Approximate values: calculated results with some random noise added.

With exchange and correlation described by approximate HSE06, the partitioning energy (bulk In0.5Ga0.5As minus bulk InP) for Al replacing Ga or In at the interface of In0.5Ga0.5As grown on InP(001) (sheet concentration of 1.43×10¹⁴ atoms/cm²) is 0.07 eV.
If you need the dopant energy difference (Si0.75Ge0.25 interior minus Si interior) for Li as an interstitial at the interface of Si0.75Ge0.25 on Si(110) (1.19×10¹⁴ per cm²) (remark: the alloy is an ordered stand-in), approximate HSE06 gives -0.14 eV.
In the approximate HSE06 description of Ga in place of Ge or Si at the interface of Si0.5Ge0.5 on Si(001) (1.69×10¹⁴ per cm²) (remark: the alloy is an ordered stand-in), the dopant energy difference (Si0.5Ge0.5 interior minus Si interior) is about -0.4 eV.
Approximate HSE06 partitioning energy (bulk In0.5Al0.5P minus bulk In0.5Ga0.5P) for Te in place of P at the interface of In0.5Al0.5P on In0.5Ga0.5P(001) (1.55×10¹⁴ per cm²): about -0.03 eV.
Going by approximate HSE06, the partitioning energy (bulk In0.5Al0.5As minus bulk InP) for Sb in place of As or P at the interface of In0.5Al0.5As on InP(001) (1.43×10¹⁴ per cm²) should be 0.1 eV.
